Approximate values from a learned model for real and hypothetical materials

| compound | space group | case | functional | remark | result |
|---|---|---|---|---|---|
| Cu2SrSiS4 | Pmn21 | (210) surface | ML-r²SCAN+rVV10 | - | ionization energy 4.64 eV |
| Sr<sub>3</sub>YGaO<sub>6</sub> | R-3c | - | ML-r2SCAN | - | shear modulus 62 GPa |
| Ni<sub>5</sub>Pt<sub>6</sub>P | Cmmm | - | ML-r2SCAN | - | plasma frequency 4.47 eV |
| V<sub>10</sub>H<sub>8</sub>Br<sub>4</sub>O<sub>2</sub>Pt | Pc | - | ML-HSE06 | - | estimated band gap 1.47 eV |
| BaLaNbO5 | P4/nmm | - | ML-HSE06 | - | electronic permittivity 3.77 |
| SrO(100) on NiGe(001) | - | - | ML-r²SCAN+rVV10 | this method failed a lab check | work of separation 1.11 J/m² |
| BaCeAs<sub>2</sub> | R-3m | - | ML-G0W0 with spin-orbit coupling | - | estimated band gap 1.09 eV |
| MgZn<sub>2</sub>InPt<sub>12</sub> | Fm-3m | - | ML-r2SCAN | - | phonon-limited resistivity at 300 K 19.5 μΩ cm |
| Pd<sub>2</sub>CuHg | P3m1 | - | ML-r2SCAN | - | shear modulus 36.2 GPa |
| KGeP(10-10) surface | P6<sub>3</sub>mc | - | ML-r2SCAN | - | surface energy 0.53 J/m2 |
| Al<sub>2</sub>SiO<sub>5</sub> | Pnnm | - | ML-r²SCAN+rVV10 | - | bulk modulus 151 GPa |
| Y<sub>2</sub>AgFeO<sub>5</sub> | P31m | - | ML-r²SCAN+U | - | estimated band gap 2.11 eV |